Surrogate-model predictions for materials that may not exist:

ML-r2SCAN+U gives ordered Sr₂.₅Ca₁.₅RuO₅ [No. 1] a shear modulus of 63 GPa.
ML-r2SCAN+rVV10 gives a (331) slab of Ag₃TcI₂Cl₆ [No. 225] a vacuum work function of 6.11 eV.
ML-r2SCAN predicts that Mg₃AgZn₈ [No. 160] has a ΔEf of -0.09 eV atom⁻¹.
ML-r2SCAN+rVV10 with HSE06 band edges gives ErAuSn(110) covered by Mg(101̄0) (remark: this method failed a lab check; 4f levels left out) a ΦBn of 0.10 eV.
ML-r2SCAN+rVV10 with HSE06 band edges gives LuTaO₄(010) on CrGeTe₃(0001) a valence band offset ΔEv (positive if lower in CrGeTe₃) of -3.49 eV.
ML-r2SCAN predicts that Mn2V18Cr3Ga4Ni7 [Pm-3] has a ΔEf of -0.18 eV atom⁻¹.
ML-r2SCAN predicts that a dilute La dopant in Hf [No. 194] has a solution enthalpy referenced to the pure solute element of 1.15 eV.
ML-PBEsol gives ScCoAl₅ [No. 123] a ρ(300 K) of 10.5 uOhm cm.
ML-r2SCAN+rVV10 predicts that 1L-GaSe supported on PtTe₂ has a work per unit area to rigidly separate the interface of 0.24 J m-2.
ML-r2SCAN gives a neutral N vacancy in NaNbN2 [Pnma] (N-rich) a formation energy E_f of 2.65 eV.
ML-HSE06 with spin–orbit coupling predicts that the Ga₀.₄₃₇₅In₀.₅₆₂₅As–AlSb₀.₅₆₂₅As₀.₄₃₇₅ heterointerface, pseudomorphic on GaSb(001) (remark: this method failed a lab check) has a conduction band offset ΔEc (positive if lower in In₀.₅₆₂₅Ga₀.₄₃₇₅As) of 1.03 eV.
ML-r2SCAN gives amorphous SiO2/HfO2 with an oxide layer of 75% Dy and 25% W (remark: a learned potential made the glass; this method failed a lab check; the HfO2 is largely crystalline) a Vth shift of -0.265 V.